These calculated values have been blurred a little, so none is exact

With approximate HSE06, we obtain for substitutional Sc on the Hf sublattice diffusing with a Hf vacancy with charge -5 in monoclinic HfO2 (remark: The guest and the vacancy have formal charges of one sign, so they may repel, and be kept together only by the definition) a rate-limiting migration barrier (along [0 0 1]) of 2.21 eV.
With approximate HSE06, we obtain for a vacancy of Al next to interstitial H in α-Al2O3 (remark: the host may rearrange around v_Al–H_i(+1)) a location of ε(+1/0) above the valence band edge of 0.51 eV.
With approximate HSE06, we obtain for a complex of the V_Ga defect and the Sn_Ga substitutional defect at nearest-neighbour separation in zinc-blende GaAs (remark: Sn_Ga–v_Ga can rearrange into a lower defect) a transition level above valence band (0/-1) of 0.26 eV.
Calculations on the first-neighbour pair formed by Ca at a site normally held by Al and the Li-on-Al substitution in 2H-AlN with approximate HSE06 yield a thermodynamic 0/-2 level above the valence band of 1.34 eV.
With approximate HSE06, we obtain for a single Sc atom replacing Mg as a nearest neighbour of the F-on-O substitution in rock-salt MgO a binding energy evaluated at the conduction band's bottom of 0.16 eV.
Calculations on Ge on Si's site next to Mg on Si's site in α-quartz SiO2 with approximate HSE06 (remark: the host may rearrange around Ge_Si–Mg_Si(+2); the host may rearrange around Mg_Si(+1); a lower state of Mg_Si(+1) may be missing) yield a pair binding energy for a Fermi level at the valence band's top of 0.91 eV.
With approximate HSE06, we obtain for Al replacing a Ga atom paired with C substituting for N in wurtzite GaN (remark: the host may rearrange around C_N(+3)) an energy lowering upon pairing, Al_Ga(0) + C_N(+3) → Al_Ga–C_N(+3) of 0.12 eV.
With approximate HSE06, we obtain for the Ga_Hf-Mg_Hf complex in HfZrO4 [Pc] (an ordered alloy) (remark: the host may rearrange around Ga_Hf–Mg_Hf(0); the host may rearrange around Mg_Hf(0)) a binding energy, neutral complex from neutral partners of 0.98 eV.
With approximate HSE06, we obtain for a complex of one H atom in an interstitial position and C at a site normally held by N at nearest-neighbour separation in cubic BN a binding energy (positive if they attract) (between neutral defects) of 5.68 eV.
With approximate HSE06, we obtain for C on the O site paired with Sc in place of one Zr atom in monoclinic ZrO2 [P21/c] (remark: C_O(+6) may not be converged) a defect-pair binding energy for C_O(+6) + Sc_Zr(-1) → C_O–Sc_Zr(+5) of 1.74 eV.
Calculations on the complex formed by a carbon interstitial and a substitutional vanadium impurity at the silicon site in 4H-SiC with approximate HSE06 yield a binding energy for E_F at the VBM (isolated defects minus complex) of 1.19 eV.
Calculations on a complex of a lithium interstitial and an oxygen atom at an interstitial site in diamond cubic Si [Fd-3m] with approximate HSE06 yield a complex binding energy with E_F at the valence band's top of 0.47 eV.